Estimates, from a fitted model

For each compound: ML-estimated band gap [eV]; ML-estimated Debye temperature [K]
Zn3Al2Te6 (P3m1, No. 156): 2.37, 205
BeGeP2: 1.83, 554
GaSb0.9As0.1: 0.65, 276
Sb5Cl0.95Br0.05O7: 3.08, 239
InSn0.94Si0.06AsSe: 0.57, 183
IN2: 2.59, 137
Rb2NiGeSe4: 1.18, 163
K1.9Rb0.1LiVS4: 2.19, 224